ML-r²SCAN predicts that Ca2HfMnIn5AuS12 (space group Pm) has an effective electron mass in the c direction of 0.66 m_e.
ML-r²SCAN predicts that Sc4PtCu3 (space group P4/mmm) has a C13 of 83 GPa.
ML-r²SCAN gives Ca2Zn3Ga4Al (space group P-4m2) a lowest of the three principal unscreened plasma energies of 3.86 eV.
ML-r²SCAN predicts that SrCuZnAl (space group R3m) has an E_coh per atom of 2.95 eV per atom.